# Estimates from a network trained on simulations for known or invented materials (not calculations)

## Al2TeSe2 (#109), neutral Al vacancy (V_Al), Al-rich
ML-r2SCAN+rVV10 results
defect formation enthalpy ΔH_f: 3.79 eV

## Mg2Si2AsP3 (C2), (30-1) surface
ML-r2SCAN results
γ_surf: 0.90 J m⁻²

## Yb3Ge5 contact to GaAs (110)
ML-r2SCAN results
γ_int: 0.05 J m⁻²

## amorphous Lu6Se67S27
ML-r2SCAN+rVV10 results
remark: a learned potential made the glass
formation energy per atom (E_form): -0.05 eV per atom

## ZrO2 (zirconia) (#14), Sb incorporated on the O sublattice (Sb_O)
ML-r2SCAN with HSE06 band edges results
remark: further charges may be stable
ε(+1/0) − E_v: 3.16 eV

## Os3PtO11 (#62)
ML-r2SCAN results
direction-averaged coefficient of linear thermal expansion (CLTE) at 300 K: 5.5 10⁻⁶/K

## Zr2W2O7 (#227)
ML-HSE06 results
optical permittivity ε_opt: 6.40

## YSF (P4/nmm), Cl on F's site
ML-r2SCAN with HSE06 band edges results
remark: further charges may be stable
acceptor ionization energy (0/-1): 2.99 eV

## CaF2 (110) with a CaNb2O6 (100) overlayer
ML-r2SCAN+rVV10 results
remark: this method failed a lab check
work per unit area to separate the interface into two free surfaces: 1.28 J m⁻²

## WIr on ZnO(000-1)
ML-r2SCAN with HSE06 band edges results
remark: this method failed a lab check
barrier height Φ_Bn: 0.17 eV

## Li3CuI4 (I-42m)
ML-r2SCAN+rVV10 results
effective mass of holes: 3.3 m_e

## Cd2InAlSb2Te2 (#5)
ML-HSE06 results
optical permittivity ε_opt: 9.3

## MoC (10-10)/rhombohedral MoS2 (0001)
ML-r2SCAN+rVV10 with HSE06 band edges results
remark: this method failed a lab check
barrier height Φ_Bn: 0.90 eV

## Fe3PtP4 (Pm), (102) surface
ML-r2SCAN results
E_vac − E_F: 5.06 eV

## Hf0.5Al0.24La0.17Sr0.09O0.749N0.638 glass
ML-r2SCAN+rVV10 results
remark: a learned potential made the glass
mass density: 7.29 g/cm^3

## BAs (111)B/SnO2 (110) junction
ML-r2SCAN+rVV10 with HSE06 band edges results
valence band discontinuity ΔE_v (positive if higher in the film): 3.09 eV

## TaNS (#166)
ML-r2SCAN+rVV10 results
predicted E_gap: 0.94 eV

## Fe(110) on LiF(001) (rock salt structure)
ML-r2SCAN+rVV10 results
remark: this method failed a lab check
reversible work per unit area to separate the interface into two free surfaces: 0.40 J m⁻²

## YZrCo (#11)
ML-r2SCAN results
intraband plasma frequency: 2.32 eV

## V (100) with a Sn (101) overlayer
ML-r2SCAN+rVV10 results
remark: this method failed a lab check
work per unit area to separate the interface into two free surfaces: 3.09 J m⁻²

## amorphous Al53Sb35Sc12 oxide
ML-HSE06 results
remark: a learned potential made the glass
predicted E_gap (incl. tail states): 4.31 eV

## Cu4FeGa2 (#166)
ML-r2SCAN, quasi-harmonic to first order results
r2SCAN-calculated average linear thermal expansivity at T = 300 K: 18.4 10⁻⁶/K

## Sr3Ti2Mn10BiH6O28 (#11)
ML-r2SCAN+U+rVV10 results
predicted E_gap: 0.97 eV

## AlSb/In0.1875Ga0.8125As0.375Sb0.625 (substrate: AlSb(110))
ML-HSE06 + spin-orbit coupling results
remark: this method failed a lab check
valence band discontinuity ΔE_v (positive if higher in the first layer): -0.37 eV

## Si0.0625Ge0.875Sn0.0625/Si0.59375Ge0.40625 on Si(001)
ML-HSE06 + spin-orbit coupling results
remark: this method failed a lab check
valence band discontinuity ΔE_v (positive if higher in the first layer): 0.70 eV

## ruthenium containing dissolved palladium at 550 kelvin
ML-r2SCAN results
intergranular segregation free energy: -0.39 eV

## Hf2GeO6 (#163)
ML-r2SCAN results
heat of formation: -3.02 eV per atom

## Mg4Cd3HgPt9 (#25)
ML-r2SCAN results
predicted E_gap: 0.00 eV

## 49.5Al2O3·27.6Ta2O5·13.3Nb2O5·9.5SiO2 glass
ML-r2SCAN+rVV10 results
remark: a learned potential made the glass
formation energy per atom (E_form): -3.07 eV per atom

## YCaAgGa (#216)
ML-r2SCAN results
bulk modulus: 56 GPa

## Co81Hf4P15 glass
ML-r2SCAN results
remark: a learned potential made the glass
formation energy per atom (E_form): -0.10 eV per atom

## 67.5GeO2·32.5Al2O3 glass
ML-r2SCAN results
remark: a learned potential made the glass
static k value: 8.1